Estimates for ideal, clean interfaces

{"formula": "Ru(0001) on a RuO2(101) substrate", "xc": "ML-predicted r2SCAN+rVV10", "work of interfacial separation [J/m2]": 3.04}
{"formula": "Rh(111) on a C40-type NbSi2(0001) substrate", "xc": "ML-predicted r2SCAN+rVV10", "remark": "this method has passed no lab check, and failed one on pairs that react", "work of separation (WoS) [J/m2]": 5.01}
{"formula": "Fm-3m Ag(110) on I-42d MgSiAs2(001)", "xc": "ML-predicted r2SCAN+rVV10", "remark": "this method failed a lab check: work of separation", "work of interfacial separation [J/m2]": 1.35}
{"formula": "HfMo2(110) on a Ba3SiO5(112) substrate", "xc": "ML-predicted r2SCAN+rVV10", "remark": "this method failed a lab check: work of separation", "work of interfacial separation [J/m2]": 1.16}